Machine-learning estimates, not calculations

estimated r2SCAN+rVV10 gives a FeNi3(110)/ThSe2(101) junction (remark: this method failed a lab check: work of separation) an interfacial work of separation of 2.16 J m-2. estimated r2SCAN+rVV10 predicts that P4/mbm Hf3Si2(100) on P-31m Ta2N(11-2-1) has an interfacial work of separation of 3.8 J m-2.